These calculated values have been blurred a little, so none is exact

Formula	Symmetry	Case	Method	Remark	Result
ZnSe	-	interstitial As (As$_\text{i}$) diffusion, singly positive	approximate DFT (r2SCAN)	-	migration barrier for 3D diffusion 0.87 eV
β-Si$_{3}$N$_{4}$	-	interstitial Ti (Ti$_\text{i}$) diffusion, doubly positive, unpaired electrons: 2	approximate hybrid DFT (HSE06)	-	E$_{mig}$ along [0 0 1] 0.26 eV
monoclinic ZrO$_{2}$	-	interstitial Ar (Ar$_\text{i}$) diffusion, net charge 0	approximate DFT (r2SCAN)	-	migration energy in the (1 0 0) plane 1.91 eV
hexagonal La$_{2}$O$_{3}$	-	La-vacancy-assisted migration of La-site Fe, triply negative, unpaired electrons: 5	approximate DFT (r2SCAN)	-	migration energy in the (0 0 1) plane 1.62 eV
BN	P63/mmc	Mn migration by the interstitial mechanism, hexagonal, charge 0, unpaired electrons: 3	approximate DFT (r2SCAN)	-	migration energy in the (0 0 1) plane 0.64 eV
CdTe	F-43m	Li migration by the interstitial mechanism, zinc-blende, charge +1	approximate hybrid DFT (HSE06)	-	migration barrier for 3D diffusion 0.37 eV
wurtzite BeO	-	interstitial Hf (Hf$_\text{i}$) diffusion, doubly positive	approximate DFT (r2SCAN)	-	migration energy in the (0 0 1) plane 2.03 eV
polar orthorhombic HfO$_{2}$	-	interstitial Cr (Cr$_\text{i}$) diffusion, net charge 0, unpaired electrons: 2	approximate DFT (r2SCAN)	If the spin changes on the way, to 4 unpaired electrons, the barrier in r2SCAN could be as low as 1.75 eV; If the spin changes on the way, to 4 unpaired electrons, the barrier in HSE06 could be as low as 1.60 eV	E$_{mig}$ along [0 0 1] 2.49 eV
Si	-	Si-vacancy-assisted migration of Si-site Te, net charge 0, unpaired electrons: 2	approximate DFT (r2SCAN)	If the spin changes on the way, to 0 unpaired electrons, the barrier in r2SCAN could be as low as 1.95 eV; If the spin changes on the way, to 0 unpaired electrons, the barrier in HSE06 could be as low as 1.97 eV	migration barrier for 3D diffusion 1.96 eV
ZnO	-	interstitial B (B$_\text{i}$) diffusion, triply positive	approximate hybrid DFT (HSE06)	-	migration energy in the (0 0 1) plane 1.32 eV
InP	-	interstitial Mn (Mn$_\text{i}$) diffusion, doubly positive, unpaired electrons: 5	approximate DFT (r2SCAN)	-	migration barrier for 3D diffusion 0.92 eV
ordered zinc blende SiGe	-	interstitial C (C$_\text{i}$) diffusion, net charge 0	approximate DFT (r2SCAN)	-	migration barrier for 3D diffusion 1.68 eV
SiC	F-43m	Ga migration by the vacancy mechanism, 3C, on Si's site, paired with a vacancy of Si, charge -2, unpaired electrons: 3	approximate DFT (r2SCAN)	The lowest form has the vacancy as far from the guest as the definition allows, so they may repel, and be kept together only by the definition; If the spin changes on the way, to 1 unpaired electrons, the barrier in r2SCAN could be as low as 3.69 eV; If the spin changes on the way, to 1 unpaired electrons, the barrier in HSE06 could be as low as 3.60 eV	migration barrier for 3D diffusion 3.66 eV
Au	-	Au-vacancy-assisted migration of Au-site Cu	approximate DFT (r2SCAN)	-	migration barrier for 3D diffusion 0.37 eV
AlN	P63mc	Zr migration by the interstitial mechanism, wurtzite, charge +4	approximate DFT (r2SCAN)	In r2SCAN a form with the displaced host atom further from the guest, or the host further rearranged, lies up to 0.6 eV below the lowest compact form	migration energy in the (0 0 1) plane 2.05 eV
garnet Y$_{3}$Al$_{5}$O$_{12}$	-	interstitial Ni (Ni$_\text{i}$) diffusion, doubly positive, unpaired electrons: 2	approximate DFT (r2SCAN)	-	migration barrier for 3D diffusion 1.2 eV
Nb	-	interstitial F (F$_\text{i}$) diffusion	approximate DFT (r2SCAN)	-	migration barrier for 3D diffusion 0.66 eV
rutile GeO$_{2}$	-	interstitial Mn (Mn$_\text{i}$) diffusion, singly positive, unpaired electrons: 4	approximate DFT (r2SCAN)	At the lowest form or the saddle a carrier is only weakly bound, and spreads over much of the supercell	E$_{mig}$ along [0 0 1] 1.06 eV
rutile SnO$_{2}$	-	interstitial Br (Br$_\text{i}$) diffusion, singly negative	approximate DFT (r2SCAN)	In r2SCAN a form with the displaced host atom further from the guest, or the host further rearranged, lies up to 0.5 eV below the lowest compact form	E$_{mig}$ along [0 0 1] 0.23 eV
GaAs	-	interstitial Be (Be$_\text{i}$) diffusion, doubly positive	approximate DFT (r2SCAN)	-	migration barrier for 3D diffusion 0.76 eV
bulk 2H-WS$_{2}$	-	interstitial Na (Na$_\text{i}$) diffusion, singly positive	approximate hybrid DFT (HSE06)	r2SCAN's barrier changed by -0.16 eV from the smaller supercell to the larger, so it may not be converged in the cell's size	migration energy in the (0 0 1) plane 0.58 eV
MgO	-	Mg-vacancy-assisted migration of Mg-site Be, doubly negative	approximate hybrid DFT (HSE06)	-	migration barrier for 3D diffusion 1.77 eV
zircon-type HfSiO$_{4}$	-	interstitial Ru (Ru$_\text{i}$) diffusion, singly positive, unpaired electrons: 1	approximate DFT (r2SCAN)	If the spin changes on the way, to 3 unpaired electrons, the barrier in r2SCAN could be as low as 1.05 eV; If the spin changes on the way, to 3 unpaired electrons, the barrier in HSE06 could be as low as 1.08 eV	E$_{mig}$ along [0 0 1] 1.89 eV
ZnS	F-43m	Na migration by the interstitial mechanism, zinc-blende, charge +1	approximate hybrid DFT (HSE06)	-	migration barrier for 3D diffusion 1.34 eV